Surrogate-model predictions

I on C's site next to Sn on C's site in C (Fd-3m) was studied in ML-estimated HSE, where its binding energy for neutral defects (positive means attraction) equals -0.03 eV. Substitutional magnesium on the indium site complexed with substitutional potassium on the zinc site in InGaZnO4 (IGZO) (#10) (atomically ordered alloy) was studied in estimated HSE, where its binding energy for E_F at the VBM (positive means attraction) equals 0.69 eV. Ca on Zn's site next to a vacancy of Zn in wurtzite ZnO (P63mc) was studied in surrogate HSE, where its binding energy for E_F at the CBM (positive means attraction) equals 0.24 eV. A potassium interstitial defect complexed with substitutional tantalum on the beryllium site in α-beryllium oxide was studied in ML-predicted HSE, where its binding energy for (Ta_Be–K_i) (q = -1) formed from Ta_Be (q = -2) + K_i (q = +1) (positive means attraction) equals 2.41 eV. Substitutional yttrium on the hafnium site complexed with substitutional tellurium on the oxygen site in monoclinic hafnia (#14) was studied in surrogate HSE, where its binding energy for (Te_O–Y_Hf) (q = +3) formed from Te_O (q = +4) + Y_Hf (q = -1) (positive means attraction) equals 1.37 eV. Within surrogate HSE, a hydrogen interstitial defect complexed with substitutional arsenic on the oxygen site in monoclinic zirconium dioxide (#14) is found to have a binding energy for neutral defects (positive means attraction) of 3.45 eV. Within surrogate HSE, a vacancy of Ga next to interstitial Cu in zinc-blende GaP (F-43m) is found to have a binding energy for E_F at the VBM (positive means attraction) of 1.05 eV. Within surrogate HSE, a gallium antisite on the nitrogen site complexed with substitutional arsenic on the nitrogen site in wurtzite gallium nitride (#186) is found to have a binding energy for (As_N–Ga_N) (q = -1) formed from As_N (q = 0) + Ga_N (q = -1) (positive means attraction) of 0.44 eV. F on O's site next to interstitial vanadium (V, which isn't a vacancy) in rutile SnO2 (P42/mnm) was studied in ML-estimated HSE, where its binding energy for (F_O–vanadium_i) (q = +3) formed from F_O (q = +1) + vanadium_i (q = +2) (positive means attraction) equals -0.65 eV. A lithium interstitial defect complexed with a chromium interstitial defect in 4H-silicon carbide was studied in ML-estimated HSE, where its binding energy for (Cr_i–Li_i) (q = +3) formed from Cr_i (q = +2) + Li_i (q = +1) (positive means attraction) equals -0.49 eV. A copper interstitial defect complexed with substitutional scandium on the magnesium site in MgO (magnesium oxide) (#225) was studied in estimated HSE, where its binding energy for (Sc_Mg–Cu_i) (q = +3) formed from Sc_Mg (q = +1) + Cu_i (q = +2) (positive means attraction) equals -0.87 eV. Substitutional tungsten on the aluminum site complexed with substitutional tin on the aluminum site in wurtzite aluminum nitride was studied in surrogate HSE, where its binding energy for (Sn_Al–W_Al) (q = -1) formed from Sn_Al (q = -1) + W_Al (q = 0) (positive means attraction) equals 0.9 eV. Within ML-estimated HSE, substitutional zinc on the tungsten site complexed with substitutional chlorine on the sulfur site in 2H-tungsten disulfide (#194) is found to have a binding energy for (Cl_S–Zn_W) (q = -2) formed from Cl_S (q = +1) + Zn_W (q = -3) (positive means attraction) of 2.14 eV. Within ML-predicted HSE, a manganese interstitial defect complexed with substitutional carbon on the germanium site in zinc-blende SiGe (#216) (atomically ordered alloy) is found to have a binding energy for neutral defects (positive means attraction) of 0.34 eV. Within estimated HSE, Fe on Ga's site next to P on Ga's site in beta-Ga2O3 (C2/m) is found to have a binding energy for (Fe_Ga–P_Ga) (q = -1) formed from Fe_Ga (q = -1) + P_Ga (q = 0) (positive means attraction) of 0.2 eV. Within ML-predicted HSE, substitutional zirconium on the germanium site complexed with substitutional arsenic on the germanium site in rutile germania (#136) is found to have a binding energy for (As_Ge–Zr_Ge) (q = +1) formed from As_Ge (q = +1) + Zr_Ge (q = 0) (positive means attraction) of 0.12 eV. Al on In's site next to Ca on In's site in bixbyite In2O3 (Ia-3) was studied in ML-HSE, where its binding energy for (Al_In–Ca_In) (q = 0) formed from Al_In (q = 0) + Ca_In (q = 0) (positive means attraction) equals 0.44 eV. A monovacancy complexed with vanadium at a substitutional site in diamond cubic silicon (#227) was studied in surrogate HSE, where its binding energy for (vanadium_Si–Vac_Si) (q = -1) formed from vanadium_Si (q = 0) + Vac_Si (q = -1) (positive means attraction) equals 2.15 eV. Within estimated HSE, substitutional manganese on the molybdenum site complexed with substitutional iodine on the sulfur site in 2H-molybdenum disulphide (#194) is found to have a binding energy for (I_S–Mn_Mo) (q = +1) formed from I_S (q = +1) + Mn_Mo (q = 0) (positive means attraction) of 0.13 eV. Within ML-predicted HSE, substitutional fluorine on the oxygen site complexed with substitutional bromine on the oxygen site in low quartz (silica) is found to have a binding energy for neutral defects (positive means attraction) of 3.39 eV. Substitutional indium on the zirconium site complexed with substitutional carbon on the oxygen site in HfZrO4 (HZO) (#7) (atomically ordered alloy) was studied in ML-estimated HSE, where its binding energy for (C_O–In_Zr) (q = +5) formed from C_O (q = +6) + In_Zr (q = -1) (positive means attraction) equals 1.61 eV. Within estimated HSE, substitutional zirconium on the silicon site complexed with substitutional tin on the silicon site in beta-silicon nitride is found to have a binding energy for (Sn_Si–Zr_Si) (q = -2) formed from Sn_Si (q = -2) + Zr_Si (q = 0) (positive means attraction) of 0.48 eV. Substitutional zirconium on the silicon site complexed with substitutional nitrogen on the oxygen site in HfSiO4 (hafnium silicate) (#141) was studied in estimated HSE, where its binding energy for neutral defects (positive means attraction) equals 0.07 eV. Within estimated HSE, substitutional yttrium on the boron site complexed with substitutional fluorine on the nitrogen site in hexagonal boron nitride is found to have a binding energy for neutral defects (positive means attraction) of 2.79 eV.